All results below come from a machine-learned surrogate that estimates what the named method would give; none is a calculation or measurement. Some random noise has been added.

In this work, the interface segregation energy for an interstitial ruthenium atom at the plane of contact between BeAu and Si(100) (remark: an idealized interface) at the estimated r²SCAN level is about -1.9 eV.
Turning to substitutional indium on the Ge site at the interface that Ge(111) forms with Bi (arsenic type) (remark: an idealized interface), the estimated r²SCAN segregation energy amounts to -1.17 eV.
For the copper interstitial at the Si(100) face beneath a layer of AuSn (relaxed from COD 1510301) (remark: an idealized interface), the interface segregation energy (lowest-energy interface site minus semiconductor bulk site) expected from estimated r²SCAN is -1.61 eV.
Within the estimated r²SCAN approximation, the segregation energy per atom (most stable interface position minus a position inside the semiconductor) for the germanium-on-Si substitution at the buried interface of NiGe-covered Si(111) (remark: an idealized interface) takes the value -0.03 eV.
Applied to interstitial nickel at the interface that Si(111) forms with La (remark: an idealized interface), estimated r²SCAN gives the interface segregation energy as -2.13 eV.
If estimated r²SCAN is used for the Cl_i defect at the buried interface of Mg-covered Si(110) (remark: an idealized interface), the resulting energy of segregation (dopant at the optimal interface site minus dopant in the semiconductor) is about -5.25 eV.
If estimated r²SCAN is used for a substitutional carbon atom in the interfacial region of VGe2/Si(100) (remark: an idealized interface), the resulting interfacial dopant segregation energy is about -1.22 eV.
Q: What is the estimated r²SCAN bulk-to-interface segregation energy for the In_Si substitutional defect at the Si(110) face beneath a layer of ScGe (remark: an idealized interface)? A: -1.76 eV.
Entry for Nb3Rh on Si(100) with a single nitrogen interstitial at the interface (remark: an idealized interface): estimated r²SCAN best-site segregation energy = about -2.34 eV.
As for a single gold interstitial where LaCu2 meets Si(100) (remark: an idealized interface), the segregation energy (final minus initial energy as the dopant leaves the semiconductor interior for the best interface site) with estimated r²SCAN comes out at -3.2 eV.
If you need the best-site segregation energy (interface minus semiconductor interior) for an interstitial gold atom at the junction of Cr (bcc) and SiGe(100) (remark: an idealized interface), estimated r²SCAN gives -2.27 eV.
The short answer is that the estimated r²SCAN dopant segregation energy (positive if the dopant prefers the semiconductor interior to every interface site) for the Ti_i defect at the plane of contact between a-Ti0.8B0.2O1.63N0.18 and SiGe(100) (remark: an idealized interface; a learned potential made the glass) is about -3.0 eV.
The short answer is that the estimated r²SCAN segregation energy per atom (most stable interface position minus a position inside the semiconductor) for the Sn_Si substitutional defect at the NiGa/SiGe(100) interface (remark: an idealized interface) is 0.11 eV.
The short answer is that the estimated r²SCAN interfacial segregation energy for the sulfur interstitial at the buried interface of SrGe-covered Si(110) (remark: an idealized interface) is -4.72 eV.
What does estimated r²SCAN give for the bulk-to-interface transfer energy (dopant energy at the best interface site minus that in the semiconductor) of aluminum occupying one Si site sitting between the VN film and the Si(110) surface (remark: an idealized interface)? about -2.5 eV.
Estimated r²SCAN predicts the best-site segregation energy (interface minus semiconductor interior) for the copper interstitial placed at the ZrSi2-on-SiGe(110) interface (remark: an idealized interface) to be -2.1 eV.
Modelling the S_i defect at the interface between Mo3Si (A15) and Si(110) (remark: an idealized interface) with estimated r²SCAN, one finds that the best-site segregation energy (interface minus semiconductor interior) is -2.8 eV.
With estimated r²SCAN, the dopant segregation energy (best interface site relative to the semiconductor interior, negative if the interface is preferred) for gallium on the Si sublattice at the interface that SiGe(110) forms with Mo3Ge (A15) (remark: an idealized interface) is -0.3 eV.
